Surrogate-model predictions

Q: What does ML-estimated HSE06 hybrid DFT give for the complex formed by a Zr vacancy and a P atom occupying a Hf lattice site in HfZrO4 (Pc) (an ordered alloy) (remark: shallow levels aren't counted)?
A: The ε(0/1+) − E_v is 1.34 eV.

Task: estimate the estimated HSE06 hybrid DFT result for the complex formed by an Al vacancy and a Sc atom occupying an Al lattice site in corundum (Al2O3).
Answer: association energy for neutral defects (positive = bound) 0.57 eV

Task: estimate the surrogate HSE06 hybrid DFT result for C on N's site next to Sn on Al's site in wurtzite AlN (P63mc).
Answer: association energy for neutral defects (positive = bound) 4.42 eV

Q: What does ML-estimated r2SCAN meta-GGA give for diffusion of interstitial Fe in zinc-blende ZnSe (net charge 0)?
A: The migration barrier is 0.53 eV.

Q: What does ML-predicted HSE06 hybrid DFT give for Ag on Si's site next to interstitial Li in diamond cubic Si (Fd-3m)?
A: The association energy for Ag_Si^1- + Li_i^1+ ⇌ (Ag_Si-Li_i)^0 (positive = bound) is 0.85 eV.

Q: What does surrogate HSE06 hybrid DFT give for the complex formed by interstitial vanadium and a Zr atom occupying a Ga lattice site in alpha-GaN (remark: shallow levels aren't counted)?
A: The E_c − ε(1+/2+) is 0.9 eV.

Q: What does ML-r2SCAN meta-GGA give for O migration by the vacancy mechanism in Ge (Fd-3m) (diamond-cubic, on Ge's site, paired with a vacancy of Ge, charge -2)?
A: The migration barrier is 1.19 eV.

Q: What does surrogate r2SCAN meta-GGA give for Br migration by the vacancy mechanism in Ni (Fm-3m) (fcc, on Ni's site, paired with a vacancy of Ni)?
A: The migration barrier is 1.18 eV.

Q: What does estimated r2SCAN meta-GGA give for vacancy-assisted diffusion of substitutional Be on Zr sites in tetragonal ZrO2 (net charge -6)?
A: The migration barrier is 2.08 eV.

Task: estimate the ML-predicted HSE06 hybrid DFT result for the complex formed by a Zr atom occupying a Cu lattice site and a Sn atom occupying a Cu lattice site in cuprite Cu2O.
Answer: association energy for Sn_Cu^0 + Zr_Cu^1+ ⇌ (Sn_Cu-Zr_Cu)^1+ (positive = bound) 0.3 eV

Task: estimate the ML-predicted HSE06 hybrid DFT result for I on O's site next to interstitial F in wurtzite ZnO (P63mc).
Answer: association energy for neutral defects (positive = bound) 2.82 eV

Task: estimate the estimated HSE06 hybrid DFT result for the complex formed by a Zn atom occupying a Sn lattice site and a Ge atom occupying a Sn lattice site in alpha-SnO (P4/nmm).
Answer: association energy for Ge_Sn^0 + Zn_Sn^1- ⇌ (Ge_Sn-Zn_Sn)^1- (positive = bound) 0.04 eV

Q: What does ML-predicted HSE06 hybrid DFT give for the complex formed by interstitial Ni and a substitutional Ge impurity in cubic diamond (C)?
A: The association energy for neutral defects (positive = bound) is 0.24 eV.

Q: What does ML-predicted HSE06 hybrid DFT give for the complex formed by interstitial N and an O atom occupying a S lattice site in cubic ZnS (remark: shallow levels aren't counted)?
A: The ε(0/1+) − E_v is 0.97 eV.

Task: estimate the surrogate HSE06 hybrid DFT result for Cl on As's site next to interstitial N in zinc-blende GaAs (F-43m) (remark: shallow levels aren't counted).
Answer: ε(1−/1+) − E_v 1.3 eV

Q: What does ML-predicted HSE06 hybrid DFT give for La on Ti's site next to interstitial Ti in rutile TiO2 (P42/mnm)?
A: The association energy for La_Ti^1- + Ti_i^1+ ⇌ (La_Ti-Ti_i)^0 (positive = bound) is 0.29 eV.

Task: estimate the ML-estimated r2SCAN meta-GGA result for Sn migration by the interstitial mechanism in YF3 (Pnma) (orthorhombic, charge 0).
Answer: migration barrier 0.73 eV

Q: What does estimated HSE06 hybrid DFT give for the complex formed by interstitial Na and an O atom occupying a P lattice site in ZB InP?
A: The association energy for O_P^0 + Na_i^1+ + e⁻ ⇌ (O_P-Na_i)^0 (positive = bound) is 0.55 eV.

Task: estimate the ML-HSE06 hybrid DFT result for the complex formed by interstitial Cu and a Ga atom occupying a Cd lattice site in zinc-blende CdTe (remark: shallow levels aren't counted).
Answer: ε(0/2+) − E_v 1.48 eV

Task: estimate the surrogate r2SCAN meta-GGA result for vacancy-assisted diffusion of substitutional S on Te sites in zinc-blende ZnTe (doubly positive).
Answer: migration barrier 1.47 eV

Q: What does ML-predicted r2SCAN meta-GGA give for Ca migration by the vacancy mechanism in NiSi (Pnma) (orthorhombic, on Si's site, paired with a vacancy of Si)?
A: The migration barrier is 2.06 eV.

Q: What does ML-HSE06 hybrid DFT give for the complex formed by interstitial Mn and a Re atom occupying a Ca lattice site in fluorite CaF2 (remark: shallow levels aren't counted)?
A: The ε(3+/4+) − E_v is 3.5 eV.

Q: What does surrogate HSE06 hybrid DFT give for the complex formed by a Se atom occupying an O lattice site and a Na atom occupying a Hf lattice site in baddeleyite-type HfO2 (remark: shallow levels aren't counted)?
A: The E_c − ε(1−/1+) is 3.48 eV.

Task: estimate the ML-estimated HSE06 hybrid DFT result for the complex formed by a Zn atom occupying a Mg lattice site and a F atom occupying an O lattice site in rock-salt MgO.
Answer: association energy for F_O^1+ + Zn_Mg^1- ⇌ (F_O-Zn_Mg)^0 (positive = bound) 0.99 eV